1L-SnS2/Os (10-10); ML-r2SCAN+rVV10; unrelaxed W_sep 6.84 J/m^2
1L-HfS2/RuAl (110); ML-r2SCAN+rVV10; unrelaxed W_sep 1.61 J/m^2
1L-WSSe (S side down)/Sn (101); ML-r2SCAN+rVV10; unrelaxed W_sep 0.36 J/m^2
1L-ZrNCl/PtTe; ML-r2SCAN+rVV10; unrelaxed W_sep 0.23 J/m^2
1L-GaTe/NiSi2 (110); ML-r2SCAN+rVV10; unrelaxed W_sep 0.34 J/m^2
monolayer ZrS3 on Ag(111); ML-r2SCAN+rVV10; unrelaxed W_sep 0.69 J/m^2
monolayer WSe2 on Sb(0001); ML-r2SCAN+rVV10; unrelaxed W_sep 0.26 J/m^2
1L-MoSe2/Pb (111); ML-r2SCAN+rVV10; unrelaxed W_sep 0.43 J/m^2
1L-HfS2/Sn (101); ML-r2SCAN+rVV10; unrelaxed W_sep 0.39 J/m^2
monolayer GaS on V(110); ML-r2SCAN+rVV10; unrelaxed W_sep 4.53 J/m^2
1L-PtS2/Td-MoTe2; ML-r2SCAN+rVV10; unrelaxed W_sep 0.29 J/m^2
1L-GaSe/RhTe2; ML-r2SCAN+rVV10; unrelaxed W_sep 0.26 J/m^2
1L-InSe/VTe2; ML-r2SCAN+rVV10; unrelaxed W_sep 0.25 J/m^2
monolayer ZrS2 on TiSe2; ML-r2SCAN+rVV10; unrelaxed W_sep 0.26 J/m^2
monolayer ZrSe3 on Pt(111); ML-r2SCAN+rVV10; unrelaxed W_sep 1.73 J/m^2
1L-PbI2/Ag (110); ML-r2SCAN+rVV10; unrelaxed W_sep 0.43 J/m^2